Rb<sub>2</sub>LiRuF<sub>6</sub> in No. 164 was studied in ML-r2SCAN+rVV10, where its net magnetic moment μ equals 0.07 Bohr magnetons per atom.
Within ML-r2SCAN meta-GGA, Au<sub>5</sub>P<sub>6</sub>O<sub>12</sub> in No. 189 is found to have a net magnetic moment μ of 0.00 Bohr magnetons per atom.
Within ML-HSEsol, Fr<sub>2</sub>Hf<sub>3</sub>O<sub>6</sub>(O<sub>2</sub>) in No. 12 is found to have a net magnetic moment μ of 0.00 Bohr magnetons per atom.
Within ML-r2SCAN+rVV10, Re6H12Cl2CuN4O4 in P21/c is found to have a net magnetic moment μ of 0.00 Bohr magnetons per atom.